## Si0.8Al0.13Ta0.07O1.97 glass
ML-HSE results
remark: a learned potential made the glass
predicted electronic gap counting tail states: 5.5 eV

## tetragonal Ba4SbAsO (space group I4mm, no. 107), arsenic vacancy defect (Vac_As)
ML-HSE results
remark: further charges may be stable
E(+/0) - E_VBM: 1.3 eV